Estimated by a model fitted to DFT

* GeO2 (space group P3121), B migration by the interstitial mechanism, α-quartz, charge +3: estimated r2SCAN diffusion barrier 0.83 eV
* diamond cubic Si (space group Fd-3m), Te on Si's site next to interstitial vanadium (V, which isn't a vacancy): surrogate HSE06 (remark: shallow levels aren't counted) transition level above valence band (+2/+1) 0.3 eV
* bixbyite In2O3 (space group Ia-3), one F atom in place of a host O atom directly beside the S_O substitutional defect: ML-estimated HSE06 (remark: shallow levels aren't counted) +3/+1 level relative to the VBM 1.23 eV
* rutile SnO2, +4 state of Ge in interstitial configuration: ML-estimated r2SCAN migration energy 0.45 eV
* zinc-blende CdTe, Sn in interstitial configuration in charge state +1: surrogate r2SCAN migration barrier 0.67 eV
* rock-salt MgO, complex of Ba on the Mg site and Sc replacing a Mg atom: surrogate HSE06 binding energy of the neutral pair 0.12 eV
* diamond-cubic Ge (space group Fd-3m), single Zn atom replacing Ge in the first coordination shell of interstitial H: ML-estimated HSE06 binding energy associated with Zn_Ge(-2) + H_i(+1) → Zn_Ge–H_i(-1) 1.1 eV
* bulk 2H-WS2, F_S-Fe_W complex: ML-HSE06 charge-conserving binding energy for F_S(+1) + Fe_W(0) → F_S–Fe_W(+1) 0.26 eV
* zircon, ZrSiO4, complex of a single Ge atom replacing Si and Ga on the Si sublattice at nearest-neighbour separation: ML-estimated HSE06 (remark: shallow levels aren't counted) E(-1/-3) − E_VBM 6.1 eV
* β-Ga2O3 (space group C2/m), 1NN complex of an interstitial K atom with Re substituting for Ga: ML-estimated HSE06 binding energy (positive if they attract) (Re_Ga(+1) + K_i(+1) → Re_Ga–K_i(+2)) -0.35 eV
* monoclinic HfO2 (space group P21/c), Be_Hf-F_O pair: ML-HSE06 (remark: shallow levels aren't counted) CBM-referenced depth of ε(+1/-1) 4.56 eV
* zinc-blende ZnSe, Nb substituting for Zn immediately neighbouring the Ta-on-Zn substitution: ML-predicted HSE06 (remark: shallow levels aren't counted) +1/0 level, VBM-referenced 1.87 eV
* InGaZnO4 (space group P2/m), Mg_Ga-F_i pair, an ordered alloy: ML-estimated HSE06 association energy for Mg_Ga(-1) + F_i(0) → Mg_Ga–F_i(-1) 0.54 eV
* α-quartz SiO2 (space group P3221), Al on Si's site next to Y on Si's site: ML-HSE06 binding energy (Fermi level at the valence band's top) 1.26 eV
* 4H-SiC, As_Si substitution next to an In_Si substitution: surrogate HSE06 (remark: shallow levels aren't counted) position of the +1/0 level above the VBM 0.02 eV
* zinc-blende InP (space group F-43m), Ga_P-Cl_i pair: ML-HSE06 equilibrium binding energy at the conduction band's bottom 0.26 eV
* wurtzite GaN, missing gallium atom beside hafnium in place of one gallium atom: surrogate HSE06 energy gain upon Hf_Ga(+1) + v_Ga(-2) → Hf_Ga–v_Ga(-1) 1.49 eV
* m-ZrO2, complex of N substituting for O and an O interstitial: surrogate HSE06 binding energy at E_F = the conduction band's bottom -0.28 eV
* wurtzite BeO, Au atom at an interstitial site with charge -1: ML-estimated r2SCAN activation energy for migration 0.96 eV
* hexagonal BN, single Be atom replacing B adjacent to P occupying one N site: estimated HSE06 binding energy (positive if they attract) (between neutral defects) 1.71 eV
* ZnO (space group P63mc), +1 state of Cr on interstitial sites, wurtzite: ML-estimated r2SCAN kinetic barrier to long-range diffusion 0.67 eV
* diamond (C), O on C's site next to interstitial F: surrogate HSE06 charge-conserving binding energy for O_C(+1) + F_i(-1) → O_C–F_i(0) 3.76 eV
* anatase TiO2, nearest-neighbor pair of interstitial Na and a Cr atom at an interstitial site: estimated HSE06 (remark: shallow levels aren't counted) ε(+2/+1) − E_V 3.42 eV
* fluorite CaF2, Si_F-Te_F complex: estimated HSE06 (remark: shallow levels aren't counted) thermodynamic charge transition level (+6/+4) from the valence band 1.85 eV
* wurtzite AlN, Sn_Al substitution beside iron at an aluminum site: ML-predicted HSE06 (remark: shallow levels aren't counted) ε(+1/0) above the valence band maximum 2.75 eV
* zircon-type HfSiO4, C replacing an O atom next to Cl in place of one O atom: ML-predicted HSE06 binding energy (positive if they attract) (C_O(+6) + Cl_O(+1) → C_O–Cl_O(+7)) -2.01 eV
* zinc-blende SiGe (space group F-43m), S on the Ge site paired with a vacancy on the Ge site, an ordered alloy: ML-predicted HSE06 binding energy evaluated at the valence band's top 0.74 eV
* Si2N2O (space group Cmc21), Ti atom at an interstitial site carrying total charge 0, orthorhombic: ML-predicted r2SCAN diffusion barrier 0.73 eV
* beta-Si3N4 (space group P63/m), oxygen atom occupying a nitrogen site next to a Mn_i interstitial: surrogate HSE06 binding energy for O_N(-1) + Mn_i(0) → O_N–Mn_i(-1) 1.38 eV
* Hf0.5Zr0.5O2 in hafnia's polar orthorhombic form, with Hf and Zr in alternate (001) planes, silver atom occupying a hafnium site next to aluminum substituting for hafnium: ML-estimated HSE06 complex binding energy for total charge -4 -0.01 eV
* bixbyite Y2O3, F interstitial carrying total charge +1: ML-r2SCAN migration barrier 2.08 eV
* ZrN, Zn_N with a neighbouring V_N, rock-salt: ML-r2SCAN rate-limiting migration barrier 3.67 eV